Surrogate-model predictions

Within ML-estimated r²SCAN+rVV10, cubic LaNi2(111) deposited on hexagonal Hf2S(0001) is found to have a work of separation of 2.8 J/m^2. cubic Nb3Sn(100) deposited on rhombohedral AgScO2(01-12) was studied in ML-estimated r²SCAN+rVV10 (remark: this method failed a lab check: work of separation), where its work of separation equals 2.2 J/m^2. Within ML-estimated r²SCAN+rVV10, hexagonal Ta2GaC(0001) deposited on hexagonal MgB2(10-10) is found to have a work of separation of 5.7 J/m^2. fcc Pd(100) deposited on rhombohedral Pt2Te3(0001) was studied in ML-estimated r²SCAN+rVV10, where its work of separation equals 2.1 J/m^2. trigonal Ti2O(10-10) deposited on hexagonal YCu5(10-10) was studied in ML-estimated r²SCAN+rVV10, where its work of separation equals 3.9 J/m^2. Within ML-estimated r²SCAN+rVV10, P6/mmm ThIr5(10-10) on P42/mnm RuO2(101) is found to have a work of separation of 3.7 J/m^2. Within ML-estimated r²SCAN+rVV10, rhombohedral AgInO2(01-12) deposited on hexagonal GaN(10-10) is found to have a work of separation of 1.4 J/m^2. cubic MgS(100) deposited on chalcopyrite CaGeN2(110) was studied in ML-estimated r²SCAN+rVV10, where its work of separation equals 1.5 J/m^2. Within ML-estimated r²SCAN+rVV10, C15 ScNi2(110) deposited on bcc V(110) is found to have a work of separation of 4.7 J/m^2. Within ML-estimated r²SCAN+rVV10, body-centered tetragonal In(101) deposited on cubic LaS(100) is found to have a work of separation of 1.2 J/m^2. rhombohedral ZnGeO3(0001) deposited on orthorhombic Ca2Si(100) was studied in ML-estimated r²SCAN+rVV10, where its work of separation equals 2.4 J/m^2. Within ML-estimated r²SCAN+rVV10, BaWO4(101) (scheelite type) covered by Y(0001) (remark: this method failed a lab check: a work of adhesion's change between two substrates) is found to have a work of separation of 1 J/m^2. monoclinic LuNbO4(110) deposited on monoclinic Ag2SiS3(001) was studied in ML-estimated r²SCAN+rVV10, where its work of separation equals 0.7 J/m^2. Sr(111) on Y-ended YB2(0001) (aluminium diboride structure) was studied in ML-estimated r²SCAN+rVV10 (remark: this method has passed no lab check, and failed one on pairs that react), where its work of separation equals 1.1 J/m^2. cubic CuI(111)A deposited on orthorhombic ThS2(001) was studied in ML-estimated r²SCAN+rVV10, where its work of separation equals 0.7 J/m^2. Within ML-estimated r²SCAN+rVV10, monoclinic HfTe3(001) deposited on rhombohedral Ni3Se2(10-11) is found to have a work of separation of 0.6 J/m^2. fcc Pt(100) deposited on mullite-type Bi2Al4O9(100) was studied in ML-estimated r²SCAN+rVV10 (remark: this method failed a lab check: work of separation), where its work of separation equals 0.7 J/m^2. tetragonal TiAl(110) deposited on orthorhombic NiSi(011) was studied in ML-estimated r²SCAN+rVV10, where its work of separation equals 3 J/m^2. Within ML-estimated r²SCAN+rVV10, monoclinic Nb2O5(100) deposited on rhombohedral ZnPdF6(0001) is found to have a work of separation of 0.4 J/m^2. Within ML-estimated r²SCAN+rVV10, cubic Mo3Ga(100) deposited on orthorhombic MgGeN2(100) (remark: this method failed a lab check: work of separation) is found to have a work of separation of 2.8 J/m^2. Within ML-estimated r²SCAN+rVV10, P63/m Si3N4(10-10) on Pnma Ca2Ge(001) is found to have a work of separation of 2.8 J/m^2. Within ML-estimated r²SCAN+rVV10, α2-Ti3Al(0001) deposited on cubic NaBr(100) (remark: this method failed a lab check: work of separation) is found to have a work of separation of 0.6 J/m^2. P2/c ZnWO4(111) on P21/c ZrO2(11-1) was studied in ML-estimated r²SCAN+rVV10, where its work of separation equals 1.7 J/m^2. Within ML-estimated r²SCAN+rVV10, fluorite-type PrH2(110) deposited on cubic ZnSe(110) (remark: this method failed a lab check: work of separation) is found to have a work of separation of 1.4 J/m^2. Within ML-estimated r²SCAN+rVV10, ScN(001) (rock salt type) covered by Co(0001) (remark: this method failed its lab check) is found to have a work of separation of 1.9 J/m^2. Within ML-estimated r²SCAN+rVV10, hexagonal WSe2(0001) deposited on rhombohedral ZnGeO3(0001) is found to have a work of separation of 0.5 J/m^2. Within ML-estimated r²SCAN+rVV10, I4/mcm Cr5B3(101) on Pm-3m HoRh(111) is found to have a work of separation of 4.3 J/m^2. Within ML-estimated r²SCAN+rVV10, tetragonal YSi2(103) deposited on cubic ZrC(100) is found to have a work of separation of 2 J/m^2. rhombohedral KSmS2(10-14) deposited on tetragonal CuInSe2(110) was studied in ML-estimated r²SCAN+rVV10, where its work of separation equals 0.5 J/m^2. I4/mmm NbGa3(101) on Imm2 Cu2GeTe3(101) was studied in ML-estimated r²SCAN+rVV10, where its work of separation equals 1.6 J/m^2. Pm-3m LaPb3(100) on Fm-3m YSb(100) was studied in ML-estimated r²SCAN+rVV10, where its work of separation equals 1 J/m^2. Within ML-estimated r²SCAN+rVV10, trigonal Pr2O2Se(01-11) deposited on trigonal SrZn2P2(10-11) is found to have a work of separation of 1.1 J/m^2.